Estimates from a network trained on simulations:

1. CaLaGaMoO6 in Pc: ML-r²SCAN+U and HSE06 electronic permittivity 4.78
2. Mg-Si-Ti-O glass (cation ratio Mg:Si:Ti = 59:29:12): ML-r2SCAN (remark: a learned potential made the glass) formation energy -2.96 eV/atom
3. a-HfSiO4–crystalline TiZrN2 interface, with 4.5 interfacial O atoms per nm²: ML-r2SCAN (remark: a learned potential made the glass; this method failed a lab check) effective work function 4.91 eV
4. WFe3Pt12 in P4/mmm, (001) surface: ML-r²SCAN+rVV10 work function 5.07 eV
5. interface between W(110) and Al2SiO5(001): ML-r²SCAN+rVV10 with HSE06 band edges electron barrier 3.39 eV
6. VTe2–MoSSe monolayer (S side down) interface: ML-r²SCAN+rVV10 with HSE06 band edges (remark: this method failed a lab check) electron barrier 0.53 eV
7. Ag2SiSe3 in P21/c, monoclinic: ML-r2SCAN (remark: without LO-TO splitting) top optical phonon 471 cm⁻¹
8. (100) NiNTc2 surface in Fm-3m, cubic: ML-r2SCAN surface energy 1.93 J/m²
9. Sm5Pt2In in I4/mcm, tetragonal: ML-r2SCAN plasma frequency 2.19 eV
10. Ba2Sc3Zn3Cd2As3O7 in P-1, O vacancy: ML-DD-RSH-CAM (remark: further charges may be stable) transition level above valence band (+1/0) 0.84 eV
11. Tl3Sr on amorphous Al2O3: ML-r2SCAN (remark: a learned potential made the glass; this method failed a lab check) effective work function 3.40 eV
12. ordered CaTe0.125S0.875 in Fm-3m, cubic: ML-r2SCAN electronic permittivity by r2SCAN 4.75
13. Gd2Cr4SnPbO16 in P3m1: ML-r²SCAN+rVV10 bulk modulus 95 GPa
14. Mg2Te3 in P-31c: ML-r²SCAN+rVV10 estimated band gap 0.95 eV
15. Al0.0625Ga0.9375As0.0625Sb0.9375/Al0.4375Ga0.5625As on GaSb(110): ML-HSE06 + spin-orbit coupling (remark: this method failed a lab check) hole barrier from the first layer into the second 0.49 eV
16. a-HfO2–W3Cu interface: ML-r2SCAN (remark: a learned potential made the glass) unrelaxed work of separation 2.38 J/m²
17. Fe7Tc(AsO4)8 in Imm2: ML-r²SCAN+U bulk modulus 119 GPa
18. (11-22) Ti2HfN3 surface in P-3m1, trigonal: ML-RPBE adsorption energy of CO by RPBE -0.95 eV
19. Ca2HfOS3 in Immm: ML-r2SCAN (remark: without LO-TO splitting) top optical phonon 551 cm⁻¹
20. Y2ZnF8 in P21/c, (001) surface: ML-r2SCAN surface energy 0.64 J/m²
21. La6C3SeS2 in P-3m1, trigonal: ML-r2SCAN estimated band gap 0.00 eV
22. (100) CrIrAl2 surface in Fm-3m, cubic: ML-r2SCAN work function 3.90 eV
23. a-HfO2–largely disordered V3Pt interface: ML-r2SCAN (remark: a learned potential made the glass) unrelaxed work of separation 3.57 J/m²
24. gallium-germanium-tellurium-selenium glass (11 at.% Ga, 27 at.% Ge, 18 at.% Te and 44 at.% Se): an ML model of a learned potential density 4.71 g/cm³
25. Ba2GaSiN in P21/m, monoclinic, Vac_{Ba}: ML-HSE06 (remark: further charges may be stable) transition level above valence band (0/-1) 0.00 eV
26. amorphous Ti45Nb35Mg20 oxide: ML-r²SCAN with HSE06's shift (remark: a learned potential made the glass; this method failed a lab check) estimated Tauc gap 4.17 eV
27. Mn2PdPt in Pmmm, orthorhombic: ML-r2SCAN plasma frequency 2.83 eV
28. Ca4Mn3MoAu2O15 in P4/mmm: ML-HSE06 estimated band gap 0.00 eV
29. ordered GaAs0.75P0.25 in P-43m, cubic, one arsenic and one gallium atom with their lattice sites swapped, charge: 0: ML-r2SCAN energy to exchange two nearby atoms 2.84 eV
30. La2NiSn3 in Cm, monoclinic: ML-r2SCAN bulk modulus 67 GPa
31. Ni5Mn2F12 in C2/m: ML-HSE06 estimated band gap 4.43 eV
32. Cu3Pd(P2O7)2 in P-1, triclinic: ML-r²SCAN+rVV10 hole mass 10.0 m_e